| Crystal | Symmetry | Theory | Young's modulus [GPa] |
|---|---|---|---|
| Hf₃NiRh₂ | No. 123 | ML-r2SCAN | 101 |
| Pb₈H₁₆Br₄S₄Hg | No. 63 | ML-r2SCAN+rVV10 | 25.3 |
| PdIrAl₆ | No. 123 | ML-r2SCAN | 156 |
| BaPbS | No. 129 | ML-r2SCAN | 50 |